These calculated values have been blurred a little, so none is exact.

For Ge on La's site next to Ge on La's site in hexagonal La2O3 (P-3m1), we find the approximate r²SCAN metastable E(-/2-) - E_VBM to be about 2.5 eV.
In the approximate r²SCAN description of the nitrogen-chlorine pair (N_O–Cl_O) in monoclinic ZrO2 (P21/c, no. 14) (remark: the host may rearrange around Cl_O–N_O(+2)), the metastable E(2+/+) - E_VBM is about 1.76 eV.
The short answer is that the approximate r²SCAN E_form(vacancy) for Al migration by the vacancy mechanism in Ru (P63/mmc, hcp, on Ru's site, paired with a vacancy of Ru) is 2.88 eV.
According to approximate HSE, the migration energy barrier E_mig (for transport at least along [0 0 1]) for interstitial carbon (C_i) diffusion in zinc blende BAs (F-43m, no. 216, 2- charge state) equals 1.7 eV.
Property: ideal work of separation (W_sep); system: SrRuO3(100) [Pnma] grown on BiFeO3(11-20) [R3c] (remark: this method failed a lab check: work of separation); approximate r2SCAN+rVV10 value: 2.96 J m⁻².
What does approximate HSE give for the interfacial segregation energy (Si bulk reference) of Bi replacing Ge or Si at the interface between Ge and the Si(111) substrate (1.95·10¹⁴ at./cm²)? about 0.0 eV.
Entry for wide sample 3 of the a-Ti0.50(Si,Ge)0.50/Si0.5Ge0.5 contact stack with S in place of Si in the film (site 7, coordination shell of 7 Ti, 2 Ge and 1 Si): approximate HSE06 with spin–orbit coupling shift in the Schottky barrier for electrons = -0.1 eV.
For the migration barrier ΔEm in all three dimensions (upper limit) for interstitial nickel (Ni_i) diffusion in rhombohedral YOF (R-3m, no. 166, 2+ charge state, unpaired electrons: 2) (remark: In r2SCAN the search met a form with two or more host atoms on other elements' sites, 2.5 eV under the path's top), the approximate r²SCAN value is 3.0 eV.
Approximate HSE | Ca on Ga's site next to P on N's site in wurtzite GaN (P63mc) (remark: Ca_Ga–P_N can rearrange into a lower defect) | binding energy (energy released on pairing) for neutral pair from neutral constituents | -0.10 eV
The approximate r²SCAN result for the ΔE_seg (InP bulk → interface) of Ga- or In-site Mn at the In0.5Ga0.5As-on-InP(001) interface (1.43·10¹⁴ at./cm²) is 0.0 eV.
As for vacancy-mediated carbon diffusion on the oxygen sublattice in α-quartz GeO2 (P3121, no. 152, 2- charge state), the highest transition-state energy among solute hops with approximate HSE comes out at 2.72 eV.
The entry for the LaAl0.75Sc0.25O3/K0.5Na0.5TaO3 heterojunction, (001) orientation, at the in-plane lattice constant of LaAl0.75Sc0.25O3 (remark: this method failed a lab check: barrier for electrons) records the approximate dielectric-dependent hybrid with spin–orbit coupling conduction band offset (K0.5Na0.5TaO3 relative to LaAl0.75Sc0.25O3) as -2.18 eV.
The approximate r²SCAN value of the three-dimensional migration energy for interstitial aluminum (Al_i) diffusion in zinc blende BAs (F-43m, no. 216, 1+ charge state) (remark: In r2SCAN a form with the displaced host atom further from the guest, or the host further rearranged, lies up to 0.7 eV below the lowest compact form) is 0.4 eV.
This section concerns the C(111) (diamond type)–Fe(110) interface (remark: this method failed its lab check), whose separation work in approximate r2SCAN+rVV10 is about 2.28 J m⁻².
Within approximate r2SCAN+rVV10 with HSE06 band edges, the conduction band offset (YPtSb relative to LuNbO4) for YPtSb(110) [F-43m] on LuNbO4(110) [C2/c] comes to 0.01 eV.
If you need the ΔE_seg (GaN bulk → interface) for Al- or Ga-site Fe at the Al0.25Ga0.75N-on-GaN(0001) interface (2.85·10¹⁴ at./cm²), approximate HSE gives 0.00 eV.
If approximate r²SCAN is used for a largely disordered Zn3Nb/a-Al2O3 stack (remark: a learned potential made the glass), the resulting unrelaxed work of separation is about 2.1 J m⁻².
